According to ML-r²SCAN+rVV10, orthorhombic Rb3AlP2 (space group Ibam, no. 72) has a volume of 31 Å³ per atom.
According to ML-r²SCAN+rVV10, tetragonal Zr2Cd3Sn3Br20 (space group I4/m, no. 87) has a volume of 32 Å³ per atom.